| Formula | Space group | Case | Functional | Remark | Result |
|---|---|---|---|---|---|
| Ag2Hg2SiS5 | C2 | Hg vacancy, in the growth that favours it most | ML-r²SCAN+rVV10 with HSE06 band edges | further charges may be stable | formation energy with Fermi level in mid gap 0.96 eV |
| Mg$_4$P$_6$N$_{12}$Se | I-43m | V$_{Se}$ center | ML-HSE06 hybrid DFT | further charges may be stable | transition level above valence band (0/-1) 5.35 eV |
| LuGeSe | P4/nmm | - | ML-HSE06 hybrid DFT | - | estimated band gap 0.00 eV |
| Fdd2 TiP$_2$S$_6$ (110)/F-43m gallium phosphide (110) heterojunction | - | - | ML-r²SCAN+rVV10 with HSE06 band edges | - | valence offset (film less substrate) -1.25 eV |
| RuB | C2/m | - | ML-r2SCAN meta-GGA | - | mean linear thermal expansion at 300 K 5.3 ppm/K |
| BaAs | P-62m | - | ML-r²SCAN+rVV10 | without LO-TO splitting | highest zone-center phonon frequency 235 cm-1 |
| film of Cmce cobalt digermanide (201) on Fm-3m gold (111) | - | - | ML-r²SCAN+rVV10 | this method failed a lab check | work of separation 2.19 J/m² |
| Sc$_5$Si$_3$ on top of InGaP$_2$ (110) | - | - | ML-r²SCAN with HSE06 band edges | this method failed a lab check | electron barrier 0.70 eV |
| GeTa$_2$O$_7$ | C2/c | - | ML-r²SCAN+rVV10 | - | hole mass 3.5 m_e |
| Au$_7$Ag$_{21}$Cu$_3$Cd$_8$F (212) surface | P2$_1$/m | - | ML-r2SCAN meta-GGA | - | adsorption energy of S by r2SCAN -0.91 eV |
| film of P6$_3$/mmc lanthanum (0001) on P4/nmm NaMgAs (001) | - | - | ML-r²SCAN+rVV10 with HSE06 band edges | this method failed a lab check | electron barrier 0.06 eV |
| Dy$_2$CuS$_2$O$_{14}$Te$_2$ | P-1 | - | ML-HSE06 hybrid DFT | 4f levels left out | estimated band gap 4.33 eV |
| CsSm(CO3)2 | C2/c | N on O's site | ML-HSE06 hybrid DFT | further charges may be stable; 4f levels left out | transition level above valence band (0/-1) 2.72 eV |
| film of Fm-3m calcium fluoride (111) on Pnma lead bromide (001) | - | - | ML-r²SCAN+rVV10 | this method failed a lab check | work of separation 0.28 J/m² |
| Al$_2$CoLa$_3$O$_9$ (10-10) surface | P-3m1 | - | ML-r2SCAN meta-GGA | - | ionization energy 5.00 eV |
| Si$_{0.78}$Ta$_{0.16}$Mg$_{0.06}$O$_{0.62}$N$_{0.93}$ glass | - | - | ML-r²SCAN+rVV10 | a learned potential made the glass | formation energy -1.78 eV/atom |